Properties predicted by machine learning for materials that may not exist (not calculations)

compound, space group, system, theory, remark, result
InCd3CuS5, P1, "(001) surface plane, from the bulk band edges", ML-r²SCAN, -, VBM depth below vacuum 5.2 eV
"a-Ga–Ge–As–Te (11 at.% Ga, 10 at.% Ge, 26 at.% As and 53 at.% Te)", -, -, ML-r²SCAN+D3, a learned potential made the glass, E_form 0.0 eV atom⁻¹
Mg(0001) [P63/mmc] on Bi2Te2S(0001) [R-3m], -, -, ML-r²SCAN+rVV10 with HSE06 band edges, this method failed a lab check, Schottky barrier height for electrons -0.9 eV
Zn2Be4RbH3Se6S2, C2, -, ML-r²SCAN+rVV10, -, formation enthalpy -0.8 eV atom⁻¹
CdErCsTe3, Cmcm, Zr_Er, ML-HSE06, further charges may be stable; 4f levels left out, E(+/0) - E_VBM 1.1 eV
MgFe2Ge2, I4/mmm, -, ML-r²SCAN, without LO-TO splitting, highest-frequency Γ mode without LO–TO splitting 294 cm-1
SnBa3S4, Pmm2, "neutral V_Ba, Ba-rich growth conditions", ML-r²SCAN+rVV10, -, defect formation energy 5.6 eV
monolayer ZrSe2 on Ag(110), -, -, ML-r²SCAN+rVV10 with HSE06 band edges, this method failed a lab check, Schottky barrier height for electrons 0.2 eV
platinum dioxide (PtO2), C2/m, -, ML-r²SCAN+U, without LO-TO splitting, highest-frequency Γ mode without LO–TO splitting 652 cm-1
MgRb6Br8, Fm-3m, -, ML-r²SCAN+rVV10, -, electron effective mass 0.4 mₑ
Ta(110) on Pd2Si(11−21) (Fe2P structure), -, -, ML-r²SCAN+rVV10, this method failed a lab check, reversible work per unit area to separate the interface into two free surfaces 4.1 J m-2
PtNiTa, Pmmn, -, ML-r²SCAN, -, shear modulus 81 GPa
aluminum oxyiodide (AlOI), Pca21, N_O, "an ML model of the study of a defect (r²SCAN+rVV10, against HSE06's band edges)", further charges may be stable, "E_form (mid-gap Fermi level, growth conditions favoring the defect) 0.6 eV"
CuSi/HfSiO4 interface, -, -, ML-r²SCAN, a learned potential made the glass, unrelaxed W_sep 0.8 J m-2
Sc2CuO4, P-1, carriers: both, "ML-HSE06 with spin-orbit coupling where it matters, averaged at 300 K", -, ⟨m_h*⟩ (HSE06) 4 mₑ
Pt3In/GaN(0001) contact, -, -, ML-r²SCAN, -, interfacial energy γ 0.8 J m-2
Cu(111) on SiO2(100) (rutile structure), -, -, ML-r²SCAN+rVV10 with HSE06 band edges, -, Schottky barrier height for electrons 2.5 eV
Ra2O2H2BrCl, P3m1, -, ML-r²SCAN, -, effective hole mass 4 mₑ
PbZrBa2Si2O10, P21/c, -, ML-HSE06, -, ε_inf 3.5
C2/m Ta2Te3(20-1) on P21 HfZrO4(001) [ferroelectric hafnia (100)], -, -, ML-r²SCAN+rVV10 with HSE06 band edges, this method failed a lab check, Schottky barrier height for electrons 2.2 eV
ZrB12/GaSb(110) contact, -, -, ML-r²SCAN, -, interfacial energy γ 1.4 J m-2
Au9Ni4Nd11, Cmmm, "neutral V_Ni, Ni-rich growth conditions", ML-r²SCAN, -, defect formation energy 0.5 eV
Zr2Rh/InAlP2(001) contact, -, -, ML-r²SCAN with HSE06 band edges, this method failed a lab check, Schottky barrier height for electrons 0.9 eV
LaO2H2F, P63mc, -, ML-GW (G₀W₀@r²SCAN), -, predicted band gap 8.2 eV